Estimates for ideal, clean interfaces

With ML-r2SCAN+rVV10, we obtain for Fm-3m PtIn2(111) on P-3m1 La2O2S(0001) (remark: this method failed a lab check: work of separation) a work per unit area to separate the interface into two free surfaces of 0.7 J m⁻².